Calculated results with some random noise added

approximate DFT-HSE06 gives a carbon interstitial paired with silicon-site vanadium in 4H-SiC an E_CBM - E(0/−) of 1.2 eV. approximate DFT-HSE06 predicts that the carbon-beryllium pair (C(As)–Be(Al)) in B3 AlAs has an E_CBM - E(−/2−) of 1.97 eV. approximate DFT-HSE06 predicts that the vacancy-lithium pair (V(O)–Li(Mg)) in periclase (MgO) has an E_CBM - E(0/−) of 2.31 eV. approximate DFT-HSE06 gives the copper-sulfur pair (Cu(i)–S(O)) in monoclinic HfO2 (P2_1/c) (remark: S_O–Cu_i(+7) may not be converged; S_O–Cu_i(+6) may not be converged; the host may rearrange around S_O–Cu_i(+7); a level of S_O–Cu_i may be missing) an E_CBM - E(7+/6+) of 5.03 eV. approximate DFT-HSE06 predicts that the calcium-calcium pair (Ca(Y)–Ca(Y)) in cubic Y2O3 has an E_CBM - E(0/2−) of 4.33 eV. approximate DFT-HSE06 gives the vacancy-carbon pair (V(Al)–C(Al)) in alpha-Al2O3 (R-3c) (remark: C_Al–v_Al(-5) may not be converged; the host may rearrange around C_Al–v_Al(-7); C_Al–v_Al(-7) may not be converged) an E_CBM - E(5−/7−) of 1.13 eV. approximate DFT-HSE06 predicts that the silicon-oxygen pair (Si(Al)–O(N)) in wurtzite AlN has an E_CBM - E(0/−) of -0.5 eV. approximate DFT-HSE06 predicts that Si on Ga's site next to a vacancy of N in wurtzite GaN (P63mc) has an E_CBM - E(2+/+) of 1.25 eV. approximate DFT-HSE06 predicts that the zinc-magnesium pair (Zn(Ga)–Mg(Ga)) in β-Ga2O3 (C2/m) (remark: the host may rearrange around Mg_Ga–Zn_Ga(+1)) has an E_CBM - E(+/0) of 3.3 eV. approximate DFT-HSE06 gives the titanium-phosphorus pair (Ti(Hf)–P(Si)) in hafnon (HfSiO4) an E_CBM - E(−/2−) of 0.82 eV. approximate DFT-HSE06 predicts that C on O's site next to Mg on Hf's site in HfZrO4 (Pc) (an ordered alloy) has an E_CBM - E(2−/4−) of 1.96 eV.